## Zn2Al2PN5 (space group Pmmn)
ML-r2SCAN+rVV10 results
incompressibility: 203 GPa

## orthorhombic BiHf2Ir3 (space group Immm)
ML-r2SCAN meta-GGA results
incompressibility: 155 GPa